Learned estimates of DFT results for materials that may not exist (not first-principles results).

With ML-r2SCAN+rVV10, we obtain for Se-Zr glass (20 at.% Zr, balance Se) (remark: a learned potential made the glass) a mass per unit volume of 4.64 g/cm^3. Calculations on In0.25Ga0.75As0.6875Sb0.3125/HgZnSe (Hg content 68.75%) on a (001) In0.625Al0.375As substrate with ML-HSE06 + spin-orbit coupling (remark: this method failed a lab check) yield a CBM of Hg0.6875Zn0.3125Se relative to In0.25Ga0.75As0.6875Sb0.3125 of -0.69 eV. Calculations on Mn2ScTaO6 (R3) with ML-r2SCANh yield a low-frequency dielectric constant of 24.9. With ML-r2SCAN, we obtain for the (210) surface of MgBe4Se5 (I-4) a valence band maximum below the vacuum level of 6.31 eV. With ML-r2SCAN, we obtain for Y3LaSn4N12 (Im-3m, No. 229) an estimated bandgap energy of 0.00 eV. Calculations on the (01-15) surface of Sc2TePt (R3m) with ML-r2SCAN yield a surface energy σ of 0.82 J m-2. With ML-r2SCAN, we obtain for the HfB2/ZnO (10-10) metal-semiconductor junction a γ_int of -1.00 J m-2. With ML-r2SCAN with HSE06 band edges, we obtain for the YIr/4H-SiC (000-1) metal-semiconductor junction (remark: this method failed a lab check) an Ec − EF at the interface of 1.80 eV. Calculations on the Rh (111)/ThO2 (111) (fluorite type) interface with ML-r2SCAN+rVV10 with HSE06 band edges yield an Ec − EF at the interface of 2.88 eV. With ML-r2SCAN, we obtain for Sr4NiPd3B4N4 (Pm) an estimated bandgap energy of 0.00 eV. With ML-r2SCAN, we obtain for Ba2SrBeO4 (P-3c1, No. 165) a G-modulus of 36.9 GPa. Calculations on Sr2Ge2Bi (Cmmm, No. 65) with ML-r2SCAN+rVV10 yield a free-carrier plasma frequency of 3.76 eV.